Surrogate-model predictions for materials that may not exist (not calculations)

compound	space group	method	remark	highest phonon wavenumber at q = 0 (without LO–TO splitting) [cm^-1]
CaSi₄O₉	C2, no. 5	ML-r2SCAN	without LO-TO splitting	1152
PdCu₂O₄	P-1, no. 2	ML-r2SCAN	without LO-TO splitting	615
Cd₃P₂Se₈	P-4n2, no. 118	ML-r2SCAN	without LO-TO splitting	445
BaO2	I4/mmm	ML-PBE0	without LO-TO splitting	963